Estimated by a model fitted to DFT

[estimated DFT-r2SCAN] AlAs (aluminum arsenide) (#216), migration of the bromine interstitial, zinc-blende, 1- charge state: migration barrier = 1.27 eV
[ML-DFT-r2SCAN] InP (F-43m), Ba migration by the vacancy mechanism, zinc-blende, on In's site, paired with a vacancy of In, charge -4: migration barrier = 2.2 eV
[estimated DFT-r2SCAN] SiC (#216), migration of the ruthenium interstitial, 3C, 3+ charge state: migration barrier = 2.87 eV
[ML-estimated DFT-r2SCAN] HfO₂ (hafnium oxide) (#14), migration of the tungsten interstitial, monoclinic, 6+ charge state: migration barrier = 2.46 eV
[estimated DFT-r2SCAN] GaSb (gallium antimonide) (#216), diffusion of the Hf_Ga-V_Ga complex, zinc-blende, neutral charge state: migration barrier = 1.83 eV
[ML-estimated DFT-r2SCAN] La2O3 (P-3m1), Cl migration by the vacancy mechanism, hexagonal, on O's site, paired with a vacancy of O, charge +1: migration barrier = 2.63 eV
[estimated DFT-r2SCAN] TiO₂ (titanium oxide) (#136), migration of the rhenium interstitial, rutile, 3+ charge state: migration barrier = 2.13 eV
[surrogate DFT-r2SCAN] YF₃ (yttrium fluoride) (#62), migration of the antimony interstitial, orthorhombic, 5+ charge state: migration barrier = 2.48 eV